Neural-network predictions (not simulated directly):

ML-r²SCAN gives the (101) surface of Na2PtO2 (space group Immm) an ionization potential of 2.41 eV. ML-r2SCAN+rVV10 gives the (152) facet of ScAl$_7$N$_8$ (space group Cm) an ionization potential of 5.34 eV. ML-r²SCAN predicts that the (001) facet of Sc$_7$Cl$_{10}$ (space group C2/m) has an ionization potential of 4.02 eV. ML-r²SCAN gives the (101) surface of Zn3AsP (space group P21/m) an ionization potential of 4.59 eV. ML-r²SCAN gives the (010) facet of ZnCd$_3$S$_4$ (space group Pmn2$_1$) an ionization potential of 6.21 eV. ML-r2SCAN+U gives the (100) facet of RbAlV$_2$O$_7$ (space group P2/c) an ionization potential of 5.44 eV. ML-r²SCAN gives the (010) facet of MgBe$_2$Te$_3$ (space group Cc) an ionization potential of 5.70 eV. ML-r2SCAN+rVV10 predicts that the (110) facet of Ba$_3$EuBr$_4$F$_4$ (space group P4mm) has an ionization potential of 2.48 eV.